Task: estimate the ML-HSE06 result for Sr9In2As2P6 (space group P-1).
Answer: electronic permittivity 7.45

Q: What does ML-r2SCAN give for Y3Pd7Au2 (space group Cmmm)?
A: The plasma frequency is 3.71 eV.

Task: estimate the ML-r2SCAN result for AsON (space group Pca21).
Answer: shear modulus 22.3 GPa

Q: What does ML-r2SCAN give for the (120) surface of NaAg3Ta4O12 (space group Pm)?
A: The surface energy is 1.09 J/m².

Task: estimate the ML-HSE06 with spin–orbit coupling result for the In0.5625Ga0.4375As0.3125P0.6875–Ga0.3125Al0.6875As heterointerface, (110) orientation, at the in-plane lattice constant of GaAs (remark: this method failed a lab check).
Answer: hole barrier from the first layer into the second 0.20 eV

Task: estimate the ML-r²SCAN with HSE06's shift result for amorphous Si52La36Mo12 oxide (remark: a learned potential made the glass; this method failed a lab check).
Answer: estimated Tauc gap 4.44 eV

Task: estimate the ML-r2SCAN result for amorphous SiO2/HfO2 with a mixed-oxide dipole layer (50% B, 50% Tc) (remark: a learned potential made the glass; this method failed a lab check; the HfO2 is largely crystalline).
Answer: threshold shift -0.251 V

Q: What does ML-HSE06 give for C2Se (space group Imma)?
A: The estimated band gap is 0.29 eV.

Task: estimate the ML-r2SCAN result for gold containing dissolved zinc at 850 kelvin.
Answer: free energy of segregation to grain boundaries -0.19 eV

Q: What does ML-HSE06 give for a (10-11)-oriented NaLaHgF6 surface (space group P3) (from the bulk band edges)?
A: The ionization energy is 9.38 eV.

Q: What does ML-r²SCAN with HSE06's shift give for glassy germanium hafnium oxynitride (Hf/(Ge+Hf) = 0.49, N/(N+O) = 0.5) (remark: a learned potential made the glass; this method failed a lab check)?
A: The estimated Tauc gap is 3.39 eV.

Q: What does ML-r²SCAN with hybrid band edges give for the GaLuO3/AlGaAs2 heterojunction (remark: a learned potential made the glass; this method failed a lab check)?
A: The electron barrier is 0.30 eV.

Q: What does ML-r2SCAN give for YRh4ScAl2 (space group P4/mmm)?
A: The plasma frequency is 2.90 eV.

Task: estimate the ML-r2SCAN result for CrMnP (space group Pnma).
Answer: plasma frequency 1.57 eV

Q: What does ML-r²SCAN and r²SCAN+rVV10 give for Ca3Mg4Ge12Te15Se4 (space group Pm)?
A: The static dielectric constant is 56.0.

Q: What does ML-HSE06 give for Sb on S's site in Mg3Se2S (space group Cc) (remark: further charges may be stable)?
A: The transition level above valence band (0/-1) is 2.05 eV.

Q: What does ML-r²SCAN+rVV10 give for the (101) surface of KMnAs (space group P4/nmm)?
A: The ionization energy is 2.89 eV.

Task: estimate the ML-r²SCAN+rVV10 result for Tl2Zn3BiAsSe7 (space group R3m).
Answer: mean linear thermal expansion at 300 K 11.0 ppm/K

Q: What does ML-HSE06 with spin–orbit coupling give for the InP–In0.5625Al0.25Ga0.1875As heterointerface, (001) orientation, at the in-plane lattice constant of AlP0.25Sb0.75 (remark: this method failed a lab check)?
A: The electron barrier from the first layer into the second is -0.10 eV.

Q: What does ML-r²SCAN+rVV10 give for Cs3K3YBi4Se (space group P-1)?
A: The electron effective mass is 0.78 electron masses.

Q: What does ML-TASK give for Rb2Na4ZnCd2Ge3S12 (space group R-3m)?
A: The estimated band gap is 3.28 eV.

Q: What does ML-r2SCAN give for Ti2Pt9Mg (space group P4/mmm)?
A: The shear modulus is 106 GPa.

Q: What does ML-r2SCAN give for RuGa on 3C-SiC(001)?
A: The interface energy is 1.33 J/m².

Task: estimate the ML-r²SCAN with HSE06's shift result for amorphous Ga3Te77Se20 (remark: a learned potential made the glass; this method failed a lab check).
Answer: estimated Tauc gap 0.57 eV